Estimates for ideal, clean interfaces

## Bi(0001)/corundum-structured In2O3(11−20) interface
ML-r2SCAN+rVV10 results
remark: this method failed a lab check: a work of adhesion's change between two substrates
work of separation: 0.52 J/m²

## TiGe2(111) (Fddd) with an YP(100) (Fm-3m) overlayer
ML-r2SCAN+rVV10 results
work of separation: 0.98 J/m²